Neural-network predictions for possibly hypothetical materials (not first-principles results)

[ML-DFT-r2SCAN] SrCdO2 (Pna21, No. 33) (remark: without LO-TO splitting): highest phonon wavenumber at q = 0 (without LO–TO splitting) = 506 cm-1
[ML-r²SCAN+rVV10] BaCaTeS (P1) (remark: without LO-TO splitting): highest phonon wavenumber at q = 0 (without LO–TO splitting) = 242 cm-1
[ML-r²SCAN+rVV10] Ti5Zr6Hf4S30 (C2/m, No. 12) (remark: without LO-TO splitting): highest phonon wavenumber at q = 0 (without LO–TO splitting) = 382 cm-1
[ML-r²SCAN+rVV10] AgGaSiSe4 (I-4) (remark: without LO-TO splitting): highest phonon wavenumber at q = 0 (without LO–TO splitting) = 416 cm-1
[ML-r²SCAN+U] Al4Zr3O5 (P41, No. 76) (remark: without LO-TO splitting): highest phonon wavenumber at q = 0 (without LO–TO splitting) = 665 cm-1
[ML-r²SCAN+U] tetragonal Mn2Ca3O7 (remark: without LO-TO splitting): highest phonon wavenumber at q = 0 (without LO–TO splitting) = 730 cm-1
[ML-DFT-r2SCAN] LiKSi2 (I41/acd, No. 142) (remark: without LO-TO splitting): highest phonon wavenumber at q = 0 (without LO–TO splitting) = 523 cm-1
[ML-DFT-r2SCAN] CsH2PO4 (Fdd2) (remark: without LO-TO splitting): highest phonon wavenumber at q = 0 (without LO–TO splitting) = 2700 cm-1
[ML-r²SCAN+U] NiHfWO6 (P-31c) (remark: without LO-TO splitting): highest phonon wavenumber at q = 0 (without LO–TO splitting) = 828 cm-1
[ML-DFT-r2SCAN] C5H9N2O8Tb (C2221, No. 20) (remark: without LO-TO splitting): highest phonon wavenumber at q = 0 (without LO–TO splitting) = 3532 cm-1
[ML-DFT-r2SCAN] ZnAg2SiSeS3 (Cm, No. 8) (remark: without LO-TO splitting): highest phonon wavenumber at q = 0 (without LO–TO splitting) = 495 cm-1
[ML-r²SCAN+rVV10] MgCd2Te3 (Cc) (remark: without LO-TO splitting): highest phonon wavenumber at q = 0 (without LO–TO splitting) = 252 cm-1
[ML-DFT-r2SCAN] MnBaAsF (P4/nmm, No. 129) (remark: without LO-TO splitting): highest phonon wavenumber at q = 0 (without LO–TO splitting) = 270 cm-1
[ML-DFT-r2SCAN] La2SrO4 (Fd-3m, No. 227) (remark: without LO-TO splitting): highest phonon wavenumber at q = 0 (without LO–TO splitting) = 499 cm-1
[ML-DFT-r2SCAN] Rb4UO10V2 (P42/nmc, No. 137) (remark: without LO-TO splitting): highest phonon wavenumber at q = 0 (without LO–TO splitting) = 981 cm-1
[ML-DFT-r2SCAN] Ni3Hf2Y (Cm, No. 8) (remark: without LO-TO splitting): highest phonon wavenumber at q = 0 (without LO–TO splitting) = 224 cm-1
[ML-DFT-r2SCAN] V2ZrSrO8 (P-3m1, No. 164) (remark: without LO-TO splitting): highest phonon wavenumber at q = 0 (without LO–TO splitting) = 985 cm-1
[ML-r²SCAN+U] PbTi3P8O28 (R3, No. 146) (remark: without LO-TO splitting): highest phonon wavenumber at q = 0 (without LO–TO splitting) = 1310 cm-1
[ML-DFT-r2SCAN] ZrScF7 (P21, No. 4) (remark: without LO-TO splitting): highest phonon wavenumber at q = 0 (without LO–TO splitting) = 666 cm-1
[ML-DFT-r2SCAN] W2LaNaO8 (P2/c, No. 13) (remark: without LO-TO splitting): highest phonon wavenumber at q = 0 (without LO–TO splitting) = 933 cm-1
[ML-r²SCAN+rVV10] Sr5Bi3F (I4/mcm) (remark: without LO-TO splitting): highest phonon wavenumber at q = 0 (without LO–TO splitting) = 262 cm-1
[ML-DFT-r2SCAN] CrFeNiO6 (P42nm, No. 102) (remark: without LO-TO splitting): highest phonon wavenumber at q = 0 (without LO–TO splitting) = 730 cm-1
[ML-r²SCAN+U] Cs2Pa4Cr3O18 (R3) (remark: without LO-TO splitting): highest phonon wavenumber at q = 0 (without LO–TO splitting) = 849 cm-1
[ML-r²SCAN+rVV10] GeGaSbS (P3m1, No. 156) (remark: without LO-TO splitting): highest phonon wavenumber at q = 0 (without LO–TO splitting) = 325 cm-1
[ML-DFT-r2SCAN] Sn3Te3Se2O12 (P-6m2, No. 187) (remark: without LO-TO splitting): highest phonon wavenumber at q = 0 (without LO–TO splitting) = 811 cm-1
[ML-r²SCAN+rVV10] Rb4Ba5Na3As3Pb4S17 (P21/c) (remark: without LO-TO splitting): highest phonon wavenumber at q = 0 (without LO–TO splitting) = 408 cm-1
[ML-r²SCAN+rVV10] As7GaP8 (F-43m, No. 216) (remark: without LO-TO splitting): highest phonon wavenumber at q = 0 (without LO–TO splitting) = 421 cm-1
[ML-r²SCAN+rVV10] Bi2O5S (Aem2, No. 39) (remark: without LO-TO splitting): highest phonon wavenumber at q = 0 (without LO–TO splitting) = 1057 cm-1
[ML-DFT-r2SCAN] In3GaP4 (P-43m, No. 215) (remark: without LO-TO splitting): highest phonon wavenumber at q = 0 (without LO–TO splitting) = 342 cm-1
[ML-DFT-r2SCAN] YCuBaS3 (Cmcm, No. 63) (remark: without LO-TO splitting): highest phonon wavenumber at q = 0 (without LO–TO splitting) = 304 cm-1
[ML-r²SCAN+U] V2Ca4O9 (P-1, No. 2) (remark: without LO-TO splitting): highest phonon wavenumber at q = 0 (without LO–TO splitting) = 913 cm-1
[ML-r²SCAN+rVV10] K2U2Ta2SnSe8 (I4mm) (remark: without LO-TO splitting): highest phonon wavenumber at q = 0 (without LO–TO splitting) = 238 cm-1